crystal  symmetry  theory  equivalent Debye temperature for the first phonon frequency moment [K]
tetragonal Gd2Sn3Se6  I41/a  ML-r²SCAN+rVV10  203